- P-3m1 HfSe2(0001) on Cmc21 K2S3(110): ML-r2SCAN+rVV10 (remark: this method failed a lab check) work of separation W_sep 0.23 J m⁻²
- Ti5Te4(100)/AlGaAs2(100) [zincblende (110)] interface, lattice match 3: ML-r2SCAN+rVV10 (remark: this method failed a lab check) work of separation W_sep 0.36 J m⁻²
- BiSe2(100)/Ge(111) interface, lattice match 3: ML-r2SCAN+rVV10 (remark: this method failed a lab check) work of separation W_sep 1.44 J m⁻²
- α-W(110)/InP(111)A interface, lattice match 2: ML-r2SCAN+rVV10 (remark: this method failed a lab check) work of separation W_sep 3.08 J m⁻²
- RhSi(100)/Ba3In2O6(001) interface: ML-r2SCAN+rVV10 (remark: this method failed a lab check) work of separation W_sep 1.34 J m⁻²
- P21/c LaVO4(010) on Pnma LaAsTe(001): ML-r2SCAN+rVV10 (remark: this method failed a lab check) work of separation W_sep 0.89 J m⁻²
- SnO2(100)/CoF2(110) interface: ML-r2SCAN+rVV10 (remark: this method failed a lab check) work of separation W_sep 1.98 J m⁻²
- Ni3Sn4(100)/CuAl2(101) interface: ML-r2SCAN+rVV10 (remark: this method failed a lab check) work of separation W_sep 2.87 J m⁻²
- R-3m CuCrO2(01-12) on P-4m2 LuGaP2(100) [zincblende (110)]: ML-r2SCAN+rVV10 (remark: this method failed a lab check) work of separation W_sep 1.13 J m⁻²
- Sb2Te3(0001)/ThSiO4(100) interface: ML-r2SCAN+rVV10 (remark: this method failed a lab check) work of separation W_sep 0.35 J m⁻²
- tetragonal YSi2(001)/SrN2O6(100) interface: ML-r2SCAN+rVV10 (remark: this method failed a lab check) work of separation W_sep 0.96 J m⁻²
- Pd4Se(001)/Ca4P2O(001) interface: ML-r2SCAN+rVV10 (remark: this method failed a lab check) work of separation W_sep 2.30 J m⁻²
- NdTe(100)/cubic GaN(100) interface: ML-r2SCAN+rVV10 (remark: this method failed a lab check) work of separation W_sep 2.86 J m⁻²
- Al(100)/K2UO4(001) interface: ML-r2SCAN+rVV10 (remark: this method failed a lab check) work of separation W_sep 0.53 J m⁻²
- Al(111)/SrWO4(112) interface: ML-r2SCAN+rVV10 (remark: this method failed a lab check) work of separation W_sep 0.65 J m⁻²
- GeAsSe(001)/Al4CO4(110) interface: ML-r2SCAN+rVV10 (remark: this method failed a lab check) work of separation W_sep 0.32 J m⁻²